Machine-learning estimates, not calculations

GdSb(100)/HoHg(110) by surrogate r²SCAN+rVV10 → work of separation 1.76 J/m²
CuInO₂(011̄2)/MgF₂(110) by surrogate r²SCAN+rVV10 → work of separation 0.56 J/m²
Pnma Ni3B(001) on P4/mmm CuAu(110) by surrogate r²SCAN+rVV10 → work of separation 3.41 J/m²
Ir₃Ge₇(110)/Pd(100) by surrogate r²SCAN+rVV10 → work of separation 3.65 J/m²
PtSi(101)/hexagonal CdS(0001)A by surrogate r²SCAN+rVV10 (remark: this method failed a lab check: work of separation) → work of separation 1.12 J/m²
BaWO₄(001)/Gd₃BiO₃(100) by surrogate r²SCAN+rVV10 → work of separation 0.95 J/m²
hexagonal BN(0001)/PbF₄(001) by surrogate r²SCAN+rVV10 → work of separation 0.42 J/m²
RbSmS₂(112̄0)/hexagonal MoTe₂(0001) by surrogate r²SCAN+rVV10 → work of separation 0.33 J/m²
LaRh(111)/Dy(0001) by surrogate r²SCAN+rVV10 → work of separation 2.15 J/m²
Nb₃Ge(111)/CaMg₂As₂(0001) by surrogate r²SCAN+rVV10 (remark: this method failed a lab check: work of separation) → work of separation 2.19 J/m²
P63/m Nb3S4(10-10) on F-43m NiMnSb(110) by surrogate r²SCAN+rVV10 → work of separation 1.49 J/m²
SrTl(100)/Al(111) by surrogate r²SCAN+rVV10 → work of separation 1.39 J/m²